Neural-network predictions for real and hypothetical materials

| crystal | space group | case | method | remark | result |
|---|---|---|---|---|---|
| La6Pd2PtN | P21/c | - | ML-r²SCAN | - | plasma energy ħω_p 1.82 eV |
| Sn4ScIn6 | Pmmm | - | ML-r²SCAN | - | shear modulus μ 9.6 GPa |
| Ir2TeO6 | P42/mnm | - | ML-HSE06 | - | estimated electronic band gap 0.05 eV |
| LaScTe3S6 | P4/mmm | - | ML-r²SCAN+rVV10 | - | plasma energy ħω_p 4.30 eV |
| amorphous Si87Ba13 oxynitride with 31% N | - | - | ML-r²SCAN+rVV10 | a learned potential made the glass | mass density ρm 3.04 g cm⁻³ |
| Fm-3m ZrN(100) on Fm-3m TaC(100) | - | - | ML-r²SCAN+rVV10 | this method failed a lab check | separation work 2.68 J/m² |
| c-BN (001) contacted by Tm | - | - | ML-r²SCAN | - | interfacial energy 0.64 J/m² |
| AgTc gate electrode on amorphous Al2O3 | - | - | ML-r²SCAN | a learned potential made the glass; this method failed a lab check | effective gate work function φm,eff 4.04 eV |
| Ag9Al2Ge2 | I-43m | - | ML-r²SCAN, quasi-harmonic to first order | - | r²SCAN orientation-averaged coefficient of linear thermal expansion at room temperature 22.2 ppm/K |
| ML α-In2Se3 (tetrahedral In down) on a TaN (100) electrode | - | - | ML-r²SCAN+rVV10 | - | work per unit area to rigidly separate the interface 2.85 J/m² |
| Rb2Sm6ThCu2S13 | Fmm2 | neutral Vac_Cu defect, Cu-rich limit | ML-r²SCAN+rVV10 | - | defect formation energy 0.93 eV |
| AlN (10-10) with a Mg (10-10) overlayer, lattice match 4 | - | - | ML-r²SCAN+rVV10 with HSE06 band edges | this method failed a lab check | Ec − EF at the interface 2.70 eV |
| La (111) in contact with BaO-ended cubic perovskite-structured BaTiO3 (001) | - | - | ML-r²SCAN+rVV10 | this method failed a lab check | ideal work of separation (W_sep) 1.12 J/m² |
| MgIn2SnO6 | Pna21 | - | ML-r²SCAN+U | - | CBM effective mass 0.252 mₑ |
| MgZn2N2 | P-3m1 | Al_Zn defect | ML-HSE06 | further charges may be stable | (+1/0) thermodynamic transition level above the valence band edge 1.47 eV |
| AlTi4Si2N8 | Pmn21 | migration of the N vacancy, path: the easiest | ML-r²SCAN on a learned potential's paths | - | E_mig 2.31 eV |